Estimated by a model fitted to DFT

According to surrogate r2SCAN, interstitial Co atoms with charge 0 in quartz-type GeO2 has a migration barrier of 0.42 eV.

At the ML-HSE06 level, the Re interstitial carrying total charge +2 in zinc-blende AlAs shows a rate-limiting migration barrier of 1.52 eV.

According to estimated r2SCAN, the -2 state of interstitial S atoms in CaF2 in Fm-3m (fluorite-type) has an energy barrier for diffusion (excluding formation) of 0.87 eV.

At the ML-estimated r2SCAN level, As migration by the interstitial mechanism in Si3N4 in P63/m (β-phase, charge +3) shows a hopping barrier for long-range diffusion of 0.26 eV.

According to ML-estimated r2SCAN, the Ta_Zn-V_Zn pair, q = +1 in zinc-blende ZnTe has a migration barrier of 1.56 eV.

According to ML-predicted r2SCAN, Pt_i [+1] in Al2O3 (corundum) has an energy barrier for diffusion (excluding formation) of 1.81 eV.

According to estimated r2SCAN, C-site Ti with an adjacent C vacancy [-1] in 4H-SiC has a diffusion barrier of 4.42 eV.

At the surrogate HSE06 level, migration of interstitial tungsten in Ga2O3 in C2/m (β-phase, charge 0) shows an energy barrier for diffusion (excluding formation) of 1.27 eV.

At the ML-r2SCAN level, Y on the Be site paired with a Be vacancy, q = -1 in BeO (wurtzite) shows a migration barrier of 2.47 eV.

At the ML-estimated r2SCAN level, mobile interstitial Mn with charge +3 in GaN in P63mc (wurtzite) shows a migration enthalpy of 1.33 eV.

At the ML-estimated r2SCAN level, diffusing Ta interstitials, q = 0 in ZrO2 in P42/nmc (tetragonal) shows an energy barrier for diffusion (excluding formation) of 1.74 eV.

According to ML-predicted HSE06, Nb_i^0 in BAs in F-43m (zinc-blende) has an activation energy for migration of 2.73 eV.

At the surrogate r2SCAN level, diffusing Ga interstitials, q = +3 in LiTaO3 (rhombohedral) shows a diffusion barrier of 1.95 eV.

According to ML-predicted r2SCAN, Br on interstitial sites in charge state -1 in ZnS (zinc-blende) has a migration barrier of 0.73 eV.

At the ML-r2SCAN level, P(i) carrying total charge 0 in CdTe in F-43m (zinc-blende) shows a hopping barrier for long-range diffusion of 0.57 eV.

At the ML-estimated r2SCAN level, the 0 state of Hf_i in GaP (zinc-blende) shows a migration barrier of 1.55 eV.